Predictions of a model fitted to DFT (not first-principles results).

Compound  Space group  Functional  Incompressibility [GPa]
Ti$_{2}$TaIr$_{3}$  Pmma  ML-DFT-r2SCAN  256
Mg$_{2}$(O$_{2}$)Cl$_{2}$  P-3m1  ML-DFT-r2SCAN  23.8